Task: estimate the ML-r2SCAN result for orthorhombic Ca6Si2Zn (Immm).
Answer: unscreened plasma frequency 1.83 eV

Task: estimate the ML-r2SCAN result for rhombohedral C3PbZr4 (R-3m).
Answer: unscreened plasma frequency 4.06 eV

Q: What does ML-r2SCAN give for TiCo6Zn (P4/mmm)?
A: The unscreened plasma frequency is 4.20 eV.

Task: estimate the ML-r2SCAN result for cubic Ni2ScSn (Fm-3m).
Answer: unscreened plasma frequency 4.26 eV

Q: What does ML-r2SCAN give for tetragonal LaSbTe (P4/nmm)?
A: The unscreened plasma frequency is 4.06 eV.

Q: What does ML-r2SCAN+rVV10 give for trigonal Sb3Se6TaTe4V2 (P3m1)?
A: The unscreened plasma frequency is 0.44 eV.

Task: estimate the ML-r2SCAN result for tetragonal AlRu5Ti4 (P4/mmm).
Answer: unscreened plasma frequency 4.28 eV

Task: estimate the ML-r2SCAN result for orthorhombic HfNbO2 (Pbcm).
Answer: unscreened plasma frequency 3.26 eV

Task: estimate the ML-r2SCAN result for hexagonal CuNi3Y2 (P63/mmc).
Answer: unscreened plasma frequency 3.09 eV

Q: What does ML-r2SCAN give for Ni5Ga2Sb (I4/mmm)?
A: The unscreened plasma frequency is 4.45 eV.

Q: What does ML-r2SCAN give for tetragonal Cu6Rh2Ta14WZn (I-4m2)?
A: The unscreened plasma frequency is 2.73 eV.

Q: What does ML-r2SCAN+rVV10 give for La3Y3Te4As2 (Pc)?
A: The unscreened plasma frequency is 3.16 eV.

Q: What does ML-r2SCAN give for orthorhombic Hf2Mo2N (Cmmm)?
A: The unscreened plasma frequency is 4.56 eV.

Task: estimate the ML-r2SCAN result for orthorhombic Ge29Rb2 (Imm2).
Answer: unscreened plasma frequency 1.66 eV

Task: estimate the ML-r2SCAN result for orthorhombic BaGaNi15Zn6 (Pmma).
Answer: unscreened plasma frequency 2.93 eV

Q: What does ML-r2SCAN give for rhombohedral C7Hf48PdZr16 (R-3m)?
A: The unscreened plasma frequency is 1.89 eV.

Q: What does ML-r2SCAN, from the Fermi surface give for Be39Cu13Si8 (P2/m)?
A: The average Drude plasma frequency is 3.66 eV.

Task: estimate the ML-r2SCAN result for orthorhombic Co2MnY2 (Immm).
Answer: unscreened plasma frequency 2.60 eV

Q: What does ML-r2SCAN give for hexagonal Al4B3Co4Ru (P-62m)?
A: The unscreened plasma frequency is 2.92 eV.

Task: estimate the ML-r2SCAN result for orthorhombic GaO4Po (Cmm2).
Answer: unscreened plasma frequency 2.25 eV

Task: estimate the ML-r2SCAN result for Y6CrGe (Pmmn).
Answer: unscreened plasma frequency 1.44 eV

Q: What does ML-r2SCAN give for Mn2IrPd2Cu (P-4m2)?
A: The unscreened plasma frequency is 3.40 eV.

Q: What does ML-r2SCAN give for orthorhombic Pt3SnY4 (Pmm2)?
A: The unscreened plasma frequency is 3.40 eV.

Task: estimate the ML-r2SCAN result for Sc6Zn12Si11Mo5Pd3 (Pmmn).
Answer: unscreened plasma frequency 1.90 eV